Surrogate-model predictions

1. orthorhombic calcium bromide (100) covered by trigonal SrMg<sub>2</sub>Sb<sub>2</sub>(10-11): ML-r2SCAN+rVV10 ideal work of separation 0.33 J/m2
2. Zr(0001) on LiF(001) (rock salt structure): ML-r2SCAN+rVV10 (remark: this method failed a lab check: a work of adhesion's change between two substrates) ideal work of separation 0.54 J/m2
3. hexagonal zinc oxide (0001)A covered by cubic scandium nitride (100): ML-r2SCAN+rVV10 ideal work of separation 2.04 J/m2
4. trigonal magnesium iodide (0001) covered by tetragonal diiron boride (101): ML-r2SCAN+rVV10 (remark: this method failed a lab check: work of separation) ideal work of separation 0.08 J/m2